{"formula": "Mo3Ga/amorphous HfSiO4 interface", "xc": "ML-r²SCAN", "remark": "a learned potential made the glass; this method failed a lab check", "EWF [eV]": 4.25}